Predictions of a model fitted to DFT for known or invented materials (not simulated directly)

formula & space group & system & method & remark & result \\
\hline
In0.6875Al0.1875Ga0.125As/In0.0625Al0.375Ga0.5625As on InP(001) & - & - & ML-HSE06 + SOC & this method failed a lab check & conduction band offset ΔE$_{c}$ (positive if lower in In$_{0.6875}$Al$_{0.1875}$Ga$_{0.125}$As) 0.43 eV \\
CoCa on amorphous HfO2 & - & - & ML-r²SCAN & a learned potential made the glass & work of separation with slabs frozen at the interface geometry 2.54 J/m2 \\
Y (0001) in contact with LiCl (001) (rock salt type) & - & - & ML-r²SCAN+rVV10 & this method failed a lab check & work of interfacial separation per unit area 0.46 J/m2 \\
SrOs$_{2}$Ti$_{2}$ & I4/mmm & - & ML-GGA-PBEsol & - & intrinsic resistivity at 300 K 36.3 μΩ·cm \\
K$_{2}$TiTe$_{3}$ & Cmcm & - & ML-r²SCAN & - & predicted bandgap 0.53 eV \\
CaBe$_{3}$Sn$_{4}$N$_{8}$ & Pna2$_{1}$ & - & ML-r²SCAN & - & bulk modulus K 147 GPa \\
Al$_{4}$SnGe$_{3}$Mo$_{3}$W & C2/c & - & ML-r²SCAN & - & plasma frequency 1.84 eV \\
Pd3Au2Hg2Zn4 & I4/mmm & (107) surface & ML-RPBE & - & *OOH adsorption energy ΔE from RPBE 3.83 eV \\
InGaAs$_{2}$ (001)/TaIr$_{3}$ interface & - & - & ML-r²SCAN with HSE06 band edges & this method failed a lab check & Φ$_{Bn}$ 0.01 eV \\
Ce$_{3}$MnSi$_{5}$ & P6/mmm & neutral manganese-site vacancy (VMn), at the Mn-rich extreme & ML-r²SCAN & - & formation enthalpy 0.81 eV \\
Co (0001) in contact with WB (112) (α-MoB type) & - & - & ML-r²SCAN+rVV10 & this method failed a lab check & work of interfacial separation per unit area 4.37 J/m2 \\
Ga$_{0.5}$In$_{0.5}$As–In$_{0.1875}$Al$_{0.3125}$Ga$_{0.5}$As$_{0.8125}$Sb$_{0.1875}$ heterointerface grown on GaAs(110) & - & - & ML-HSE06 + SOC & this method failed a lab check & conduction band offset ΔE$_{c}$ (positive if lower in In$_{0.5}$Ga$_{0.5}$As) 0.42 eV \\